These calculated values have been blurred a little, so none is exact

HfO2 (Pca2_1, no. 29), Zr–Al defect pair (Zr_Hf–Al_Hf)
functional: approximate HSE
binding energy for neutral defects (positive = bound): -0.18 eV